Predictions of a model fitted to DFT for possibly hypothetical materials (not first-principles results):

At the ML-r2SCAN+rVV10 level, Gd3YAs4 (space group Cmmm) shows a square root of the mean-square Fermi velocity of 5.20 ×10⁵ m/s.